1. Mn3Zr2O6 in C2/c: ML-DFT-r2SCAN highest polar longitudinal frequency 639 cm-1
2. NdY3Se6 in P-6m2: ML-DFT-r2SCAN highest polar longitudinal frequency 245 cm-1
3. NaVOF4 in P21/c: ML-DFT-r2SCAN highest polar longitudinal frequency 1082 cm-1
4. BaV2O5 in Pmmn: ML-r2SCAN+U and HSE06 highest polar longitudinal frequency 1008 cm-1
5. ordered Sr0.25Ca0.75Te in P6_3/mmc: ML-r2SCAN and r2SCAN+rVV10 highest polar longitudinal frequency 227 cm-1
6. Na2B4O7 in P-1: ML-r2SCAN+U and HSE06 highest polar longitudinal frequency 1582 cm-1
7. Ba2Ag2Te3 in C2/m: ML-DFT-r2SCAN highest polar longitudinal frequency 146 cm-1
8. SrMg2Mn2 in P-3m1: ML-r2SCAN+rVV10 and r2SCAN highest polar longitudinal frequency 282 cm-1
9. Fe2HfO4 in P6_3/mmc: ML-r2SCAN+U and HSE06 highest polar longitudinal frequency 723 cm-1
10. Ga2TaNb3O12 in Cmm2: ML-r2SCAN and HSE06 highest polar longitudinal frequency 835 cm-1
11. Y2CeO5 in Pnma: ML-DFT-r2SCAN highest polar longitudinal frequency 644 cm-1
12. CaZrGe2O7 in P3: ML-DFT-r2SCAN highest polar longitudinal frequency 902 cm-1
13. Sn6H12CaO14As2 in P-1: ML-r2SCAN and r2SCAN+rVV10 highest polar longitudinal frequency 3624 cm-1
14. Na3NbS4 in Fdd2: ML-DFT-r2SCAN highest polar longitudinal frequency 449 cm-1
15. SrIn(BO3)F2 in P6_3/m: ML-DFT-r2SCAN highest polar longitudinal frequency 1345 cm-1
16. Ho2CdB4O10 in R3: ML-r2SCAN+U and HSE06 highest polar longitudinal frequency 1314 cm-1